Estimates for ideal, clean interfaces

hexagonal AuSn(0001)/hexagonal Co(10-10); ML-predicted r2SCAN+rVV10; separation work 2.7 J m⁻²